## La2O2S(01-11)/LiBr(100) interface
ML-r2SCAN+rVV10 results
remark: this method failed a lab check
work of separation W_sep: 0.60 J/m²

## Zr3TlN (zirconium thallium nitride) [I41md, tetragonal], (110) face
ML-r2SCAN+rVV10 results
surface energy γ: 1.92 J/m²

## CsSrCd2PCl10 [Fmm2]
ML-r2SCAN+rVV10 results
predicted band-gap energy: 3.13 eV

## CaSrBaSeO6 [F-43m, cubic]
ML-r2SCAN results
ion-clamped dielectric constant: 3.73

## Ba2BiFeO6 (barium bismuth iron oxide) [Fm-3m, cubic], Bi_i
ML-r2SCAN with HSE06 band edges results
remark: further charges may be stable
(+/0) defect level above the top of the valence band: 1.38 eV

## Sn43Ge17Se40 glass (at.%)
ML-r2SCAN+rVV10 results
remark: a learned potential made the glass
ΔE_form: -0.14 eV per atom

## intermetallic V5Fe6Al [Immm, orthorhombic]
ML-PBEsol results
intrinsic resistivity at 300 K: 51 uOhm cm

## LaMg2Si2 [P4/mmm]
ML-r2SCAN results
shear elastic modulus: 53 GPa

## RaGa2O4 [P6322], (11-21) surface
ML-r2SCAN results
surface energy γ: 1.14 J/m²

## ZnHg2CdTe4 [I-42m], (001) surface, from the bulk band edges
ML-HSE06 results
IP: 5.26 eV

## Ba3WO6 [R-3], (10-17) surface, from the bulk band edges
ML-r2SCAN results
IP: 4.35 eV

## Na7VO6 (sodium vanadium oxide) [P42/nnm, tetragonal]
ML-r2SCAN results
predicted band-gap energy: 1.79 eV

## Nb(100)/Tm2O3(110) interface
ML-r2SCAN+rVV10 results
remark: this method failed a lab check
work of separation W_sep: 1.86 J/m²

## Ir4Co3Ga33Ti11Li6 [P31m, trigonal]
ML-r2SCAN results
ω_p: 1.49 eV

## AgZr3Se6 [P-31m], (0001) surface
ML-RPBE results
RPBE ΔE_ads(*H): 0.82 eV

## amorphous Si83Al8B5Ba4 oxynitride with 22% N
ML-r2SCAN with HSE06's shift results
remark: a learned potential made the glass; this method failed a lab check
predicted E_g (Tauc): 5.72 eV

## ZrSnO3 [R-3], Sc on Zr's site
an ML model of the study of a defect (r2SCAN+rVV10, against HSE06's band edges) results
remark: further charges may be stable
defect formation energy E_f (E_F at midgap, most favorable chemical potentials): -0.22 eV

## Nb3V3N5 (niobium vanadium nitride) [R3m, rhombohedral]
ML-r2SCAN results
B_0: 295 GPa

## YAuMn2 [I4/mmm], (114) surface
ML-r2SCAN results
workfunction: 3.48 eV

## RhNi3Si4 (rhodium nickel silicide) [Pm, monoclinic], (011) face
ML-RPBE results
RPBE ΔE_ads(*H): -0.52 eV

## Cu2ZnGeSe4 (CZGeSe) [I-42m, tetragonal], (105) face
ML-r2SCAN results
adsorption energy E_ads of H at the r2SCAN level: -0.15 eV

## iridium in titanium at 500 K
ML-r2SCAN results
free energy change per solute atom on segregation from the bulk to grain boundaries: -0.53 eV

## ordered Ti0.5Hf0.5(11-20) slab [P-6m2, hexagonal]
ML-PBEsol results
workfunction: 3.33 eV

## BiSbOSe2 [C2/m, monoclinic]
ML-HSE06+D3 results
ion-clamped dielectric constant: 11.2